Estimates for ideal, clean interfaces

formula & theory & work of separation [J/m²] \\
\hline
Ti$_3$O(0001) [P$\bar{3}$1c]/LaGa$_2$(0001) [P6/mmm] interface & surrogate r2SCAN+rVV10 & 3.4 \\
Fm-3m BaO(100) on P42/nmc ZrO2(001) & surrogate r2SCAN+rVV10 & 0.5 \\